Estimated by a model fitted to DFT

Q: What does ML-HSE06 give for Re at a Ga site next to a Ni interstitial in beta-Ga2O3 in C2/m (remark: shallow levels aren't counted)?
A: The energy of the +4/+3 transition below the conduction band bottom is 2.45 eV.

Task: estimate the estimated HSE06 result for C in place of one Si atom paired with interstitial Mn in silicon.
Answer: complex binding energy with E_F at the valence band's top -0.09 eV

Task: estimate the surrogate HSE06 result for an Au atom occupying a C site next to F in place of one C atom in 4H-SiC (remark: shallow levels aren't counted).
Answer: position of the +1/0 level above the VBM 1.36 eV

Task: estimate the surrogate r2SCAN result for the interstitial Fe atom carrying total charge 0 in C (diamond-cubic).
Answer: migration barrier 1.28 eV

Q: What does ML-predicted HSE06 give for the Al_Si substitutional defect next to Be on the Si sublattice in quartz (SiO2) in P3221?
A: The binding energy (positive if they attract) (Al_Si(0) + Be_Si(0) → Al_Si–Be_Si(0)) is 1.42 eV.

Task: estimate the ML-predicted r2SCAN result for carbon hopping via vacancies in InP in F-43m (zinc-blende, on P's site, paired with a vacancy of P, charge 0).
Answer: migration barrier 2.31 eV

Task: estimate the surrogate HSE06 result for vanadium at an interstitial site next to Ni incorporated on the La sublattice in A-type La₂O₃.
Answer: binding energy (positive if they attract) (Fermi level at mid-gap) 1.57 eV

Q: What does surrogate HSE06 give for a complex of Cd in place of one Hf atom and Si replacing a Hf atom in monoclinic HfO2?
A: The binding energy (positive if they attract) (Cd_Hf(-2) + Si_Hf(0) → Cd_Hf–Si_Hf(-2)) is 0.64 eV.